Output of a DFT surrogate for possibly hypothetical materials (not simulated directly)

When Sb2Te3 [R-3m] is calculated with ML-HSE06+D3, the predicted energy band gap is 0.31 eV.

When RbScSiSe4 [P21] is calculated with ML-r2SCAN and r2SCAN+rVV10, the total (electronic + ionic) dielectric constant is 9.7.